| Compound | Symmetry | Case | Functional | Vacuum work function [eV] |
|---|---|---|---|---|
| RuIrAu2(1 0 0) | Fm-3m, #225 | - | ML-r2SCAN | 5.06 |
| Zr13Zn2 | P-1 | (001) surface | ML-r2SCAN | 3.77 |
| Lu2Pd3Co4B3(10-12) | P6/mmm, #191 | - | ML-r2SCAN | 4.11 |
| iron disilicide(1 0 1) | I4/mmm, #139 | - | ML-r2SCAN | 4.99 |